formula; space group; functional; result
trigonal MgNbTeO₆; P-31c; ML-DFT-r2SCAN; sunlight absorbed by an opaque piece 78 %
rhombohedral Cs₂Ca₃Cl₈; R-3m; ML-DFT-HSE06; estimated band gap with spin-orbit coupling 6.7 eV
ScNb6Ir3Pt; P2/m; ML-DFT-r2SCAN; size of the spin polarisation at Fermi level 2 %
orthorhombic Sc₄Rh₃Sn; Amm2; ML-DFT-r2SCAN; density 6.8 g/cm³